None of the values below was calculated or measured; each is a machine-learned estimate of what the named method would yield. Some random noise has been added.

The predicted binding energy for the Ca-on-Mo substitution and the Bi-on-S substitution side by side in single-layer MoS2 (remark: all defects neutral), using estimated HSE06, is 0.6 eV.
Using estimated HSE06, we find that the Eb for neutral defects (positive if bound) for a phosphorus–phosphorus defect pair (P_Ti–P_O) in rutile titanium dioxide is 2.6 eV.
Estimated HSE06 predicts the association energy (neutral defects, positive means attraction) for a manganese–bismuth defect pair (Mn_i–Bi_B) in cubic BAs to be 0.6 eV.
The value we adopt for the estimated HSE06 pair binding energy (neutral pair from neutral constituents, isolated defects minus complex) of a defect pair of a P-on-F substitution and a Re-on-Ca substitution in fluorite calcium fluoride is about 7.2 eV.
Method: estimated HSE06; property: defect binding energy (pair and separate parts all uncharged, positive means bound); structure: single-layer MoSe2 with an added W atom on top of the layer sitting right next to a single Pt atom replacing Mo; value: about 2.6 eV.
Next is the Ru-Cl pair (Ruᵢ–Clᵢ) in 2H-tungsten diselenide, where estimated HSE06 puts the complex binding energy (neutral pair from neutral constituents, energy released on pairing) at 1.22 eV.
The estimated HSE06 pairing energy (neutral defects, positive if bound) for a defect pair of S substituting for C and As substituting for C in 4H-carborundum (P6_3mc) is 0.8 eV.
For Ni_Sc–Auᵢ in cubic O₃Sc₂, we find the estimated HSE06 binding energy Eb (isolated defects minus complex) for neutral pair from neutral constituents to be 2.46 eV.
Q: What is the estimated HSE06 binding energy of the complex (energy released on pairing) for neutral pair from neutral constituents for a defect pair of substitutional silicon on the nitrogen site and substitutional cobalt on the gallium site (Si_N–Co_Ga) in wurtzite GaN? A: 2.8 eV.
